# ML estimates for real and hypothetical materials (not first-principles results)

We ran ML-HSE06, on the structure from r2SCAN+U on CrMg3Li6Ge2O12 (Pm, monoclinic) and found that its ion-clamped dielectric constant is 2.87.
When bilayer CrAgP2S6 is calculated with ML-r2SCAN+rVV10 (remark: this method failed a lab check), the W_sep is 0.252 J m-2.
When substitutional vanadium on the Be site in GaBe2Hg2CuTe6 (P21, monoclinic) is calculated with ML-r2SCAN+rVV10 with HSE06 band edges (remark: further charges may be stable), the trap level E_t − E_v (0/-) is 1.44 eV.
We ran ML-r2SCAN+rVV10 on the SrN6 (113) [Fddd]/Na3AgO2 (110) [Ibam] interface (remark: this method failed a lab check) and found that its ideal work of separation is 0.74 J m-2.
We ran ML-r2SCAN+rVV10 on a neutral Te vacancy in Tl16Te8Y16Se37S2 (P1) (Te-rich) and found that its defect formation enthalpy ΔH_f is 0.68 eV.
We ran ML-DFT-HSE06 on TiCr2Ag2Se6 (P-31m, trigonal) and found that its estimated bandgap is 0.84 eV.
When Zn2MgP2 (P42/nmc, tetragonal) is calculated with ML-r2SCAN+rVV10, the heat of formation is -0.44 eV atom⁻¹.
When Ag(001) on SrMoO4(112) (scheelite structure) is calculated with ML-r2SCAN+rVV10 with HSE06 band edges, the Schottky barrier Φ_n is 0.98 eV.
We ran ML-r2SCAN+rVV10 with HSE06 band edges on S_Br in praseodymium oxybromide (PrOBr) (P4/nmm, tetragonal) (remark: further charges may be stable; 4f levels left out) and found that its trap level E_t − E_v (0/-) is 1.81 eV.
We ran ML-r2SCAN+rVV10 on Ba2Li4H12PdRu (C2/c, monoclinic) and found that its estimated bandgap is 1.96 eV.
We ran ML-DFT-r2SCAN on Cd2TiO4 (Pbam) and found that its incompressibility is 164 GPa.
When ZrSe2 monolayer in contact with Re (0001) is calculated with ML-r2SCAN+rVV10 with HSE06 band edges (remark: this method failed a lab check), the Schottky barrier Φ_n is 0.30 eV.